Approximate values from a learned model for possibly hypothetical materials (not simulated directly):

- LaAu5As2 in Immm: ML-DFT (r2SCAN) elastic constant (C66) 17 GPa
- La₃Ta₅Ru₃C₉ in C2/m, #12: ML-DFT (r2SCAN) elastic constant (C66) 109 GPa
- V₄Mo₂Al₃C₃ in C2/c, #15: ML-DFT (r2SCAN) elastic constant (C66) 135 GPa
- Fe2CoPt4Mg in P4mm: ML-DFT (r2SCAN) elastic constant (C66) 54 GPa
- Ca₆AsP₂N in P2₁/c, #14: ML-r2SCAN+rVV10 elastic constant (C66) 30 GPa
- Ca₂In₄N₃O₂ in I4/mmm, #139: ML-DFT (r2SCAN) elastic constant (C66) 65 GPa
- Sr₂Au₄InGe₃ in P4̄m2, #115: ML-DFT (r2SCAN) elastic constant (C66) 24 GPa
- YScTi₂Sn₂ in P4mm, #99: ML-DFT (r2SCAN) elastic constant (C66) 86 GPa
- Te4H5LiO6 in P21: ML-r2SCAN+rVV10 elastic constant (C66) 14 GPa
- La3CdSn3 in C2/m: ML-DFT (r2SCAN) elastic constant (C66) 36 GPa
- CaCuB in P4/nmm, #129: ML-r2SCAN+rVV10 elastic constant (C66) 51 GPa
- VRhIrPd in Pmmm, #47: ML-DFT (r2SCAN) elastic constant (C66) 185 GPa
- NiPd6Ag in P4/mmm: ML-DFT (r2SCAN) elastic constant (C66) 72 GPa
- C₁₄H₁₈Cl₂As₂O₂ in P1̄, #2: ML-r2SCAN+rVV10 elastic constant (C66) 5 GPa
- Sc₃AuSe in P4/mbm, #127: ML-DFT (r2SCAN) elastic constant (C66) 58 GPa
- Ca11Zn10Cu28Pd2 in Amm2: ML-DFT (r2SCAN) elastic constant (C66) 34 GPa
- Bi₃TcIr₂ in Cmmm, #65: ML-DFT (r2SCAN) elastic constant (C66) 37 GPa
- LiCdInP₂ in P4̄m2, #115: ML-DFT (r2SCAN) elastic constant (C66) 31 GPa
- KC3O4N3 in C2/m: ML-r2SCAN+rVV10 elastic constant (C66) 9 GPa
- Ir₃InAl₂ in P4/mmm, #123: ML-DFT (r2SCAN) elastic constant (C66) 102 GPa
- PtAu₂In₂Sn₂ in C2/m, #12: ML-r2SCAN+rVV10 elastic constant (C66) 31 GPa
- CaPdIn2 in Cmcm: ML-DFT (r2SCAN) elastic constant (C66) 26 GPa
- SrSc₄Al₅ in P4/mmm, #123: ML-DFT (r2SCAN) elastic constant (C66) 78 GPa
- MgZnSiTe₄ in I4̄, #82: ML-DFT (r2SCAN) elastic constant (C66) 22 GPa
- C₈H₄CoN₂O₄ in P1̄, #2: ML-r2SCAN+rVV10 elastic constant (C66) 14 GPa
- BaIn2Au in Cmcm: ML-DFT (r2SCAN) elastic constant (C66) 18 GPa
- SrNiPdGe₂ in I4̄m2, #119: ML-DFT (r2SCAN) elastic constant (C66) 26 GPa
- Ti₂TaSn₅B₂ in P4/mbm, #127: ML-DFT (r2SCAN) elastic constant (C66) 63 GPa
- Y₅AgAs₂ in I4/mcm, #140: ML-DFT (r2SCAN) elastic constant (C66) 35 GPa
- Sr₆RhAu in C2/m, #12: ML-r2SCAN+rVV10 elastic constant (C66) 10 GPa
- Ti₂MnCoPd₂Al₂ in P1, #1: ML-DFT (r2SCAN) elastic constant (C66) 75 GPa
- Na₂HgSI₂ in Cmc2₁, #36: ML-r2SCAN+rVV10 and r2SCAN elastic constant (C66) 5 GPa